Estimates, from a fitted model

For each compound: ML-estimated volume per atom V₀ [Å³/atom]; ML-estimated thermal conductivity [W/(m K)]
lanthanum magnesium carbide (LaMgC2) | 16.40 6.0
K$_2$CsP$_4$Co$_3$ClO$_{14}$ | 14.84 2.1
hexagonal CoSnPd [P$\bar{6}$2m] | 15.19 17
Cd$_4$Cu$_2$AsH$_{12}$Cl$_5$ | 15.18 0.70
SmAgSe$_2$ | 25.0 0.9
BeAg2GeTe4 | 27.8 1.1
Ba4BiN3O | 24.0 1.0
Cu0.86Fe0.14O | 11.11 4.2
MnH7Pd3NO7 | 9.77 2.0
BaNaAl$_2$Cu$_2$O$_6$F | 12.64 2.3
Ge3AsP2 | 21.2 10
BaCeSn2Te6 [Pmc21] | 34.0 0.41
cubic NiMgSi [F$\bar{4}$3m] | 14.44 36
orthorhombic BaLaSmSe$_3$ [Pnma] | 29.4 9
Rh(TeO$_4$)I | 16.80 2.1
tetragonal YSb$_4$C$_4$ [I4/m] | 20.6 10